Estimated by a model fitted to DFT

TiO2 [P42/mnm], Hf migration by the interstitial mechanism, rutile, charge +2 | ML-estimated r2SCAN | kinetic barrier to long-range diffusion: 1.92 eV
zinc-blende SiGe, single Al atom replacing Ge paired with H at an interstitial site at nearest-neighbour distance, an ordered alloy | ML-predicted HSE06 (remark: shallow levels aren't counted) | ε(0/-2) referenced to the valence band edge: 1.01 eV
monoclinic HfO2, first-neighbour pair formed by one Cu atom in an interstitial position and F at a site normally held by O | ML-predicted HSE06 | binding energy (positive if they attract) (F_O(-1) + Cu_i(-1) → F_O–Cu_i(-2)): 1.06 eV
m-ZrO2, In_Zr-Ti_Zr complex | ML-HSE06 (remark: shallow levels aren't counted) | transition level for +1/0 relative to the VBM: 0.49 eV
corundum (Al2O3), Sn in place of one Al atom beside a Ga atom occupying an Al site | ML-estimated HSE06 | complex binding energy for total charge -3: -0.22 eV
germanium, V_Ge-Cl_i pair | ML-predicted HSE06 (remark: shallow levels aren't counted) | ε(-1/-2) referenced to the valence band edge: 0.56 eV
Hf0.5Zr0.5O2 in hafnia's polar orthorhombic form, with Hf and Zr in alternate (001) planes, Zn occupying one Hf site adjacent to substitutional Lu on the Hf site | surrogate HSE06 (remark: shallow levels aren't counted) | location of ε(+1/0) above the valence band edge: 0.67 eV
silicon, Ba_Si bound to a nearest-neighbour Si vacancy in charge state +2 | ML-HSE06 | energy barrier for diffusion (excluding formation): 2.54 eV
La2O3, Sn interstitial in charge state +2, hexagonal | surrogate HSE06 | activation energy for migration: 1.1 eV
rhombohedral LaAlO3, nearest-neighbour pair of Li substituting for La and the Sc_Al substitutional defect | ML-estimated HSE06 (remark: shallow levels aren't counted) | depth of the 0/-1 level below the CBM: 4.5 eV
zincite (ZnO), Cl on O's site next to interstitial Ni | ML-HSE06 | binding energy (attraction positive) for Cl_O(+1) + Ni_i(0) → Cl_O–Ni_i(+1): -0.01 eV
beta-Ga2O3, Si on Ga's site next to interstitial Ni | ML-estimated HSE06 | energy released by the reaction Si_Ga(+1) + Ni_i(0) → Si_Ga–Ni_i(+1): 0.02 eV
zinc-blende GaSb [F-43m], P_Ga substitution paired with a Sn atom occupying a Ga site | surrogate HSE06 | stabilization energy of the pair in P_Ga(+2) + Sn_Ga(+1) → P_Ga–Sn_Ga(+3): -0.42 eV
wurtzite GaN, extra, interstitial gallium atom next to an extra, interstitial manganese atom | ML-estimated HSE06 (remark: shallow levels aren't counted) | +5/+4 thermodynamic level (from VBM): 0.56 eV
In0.5Ga0.5As, with In and Ga in alternate (001) planes (the real alloy is mostly random), Si_int [0] | ML-estimated r2SCAN | long-range migration barrier: 0.6 eV
α-quartz SiO2 [P3221], nearest-neighbour pair of the Cd_Si substitutional defect and interstitial O | ML-estimated HSE06 | complex binding energy for total charge -4: -2.13 eV